Pd12HfLa3 [P4/mmm]
functional: ML-r2SCAN meta-GGA
bare plasma frequency ωpl: 3.8 eV

SrB4As4O17 [Cmcm]
functional: ML-r2SCAN meta-GGA
shear modulus: 60 GPa

bilayer Nb3Br8
functional: ML-r²SCAN+rVV10
remark: this method failed a lab check
work of adhesion: 0.24 J/m²

Ti3Gd2BaTeO13 [R-3], neutral Ti vacancy, Ti-rich
functional: ML-r2SCAN meta-GGA
formation energy: 14.3 eV

Zn2AgYGe [Imm2]
functional: ML-r2SCAN meta-GGA
bare plasma frequency ωpl: 5.0 eV

SrNb2O6 [Pbcn]
functional: ML-r2SCAN meta-GGA
remark: without LO-TO splitting
highest phonon wavenumber at q = 0 (without LO–TO splitting): 869 1/cm

Cr2BiCsO8(10-13) surface [P-3m1]
functional: ML-r2SCAN meta-GGA
γ_surf: 0.2 J/m²

film of NaF(100) on NaBr(100)
functional: ML-r²SCAN+rVV10 with HSE06 band edges
valence band offset ΔEv (positive if lower in NaBr): -2.3 eV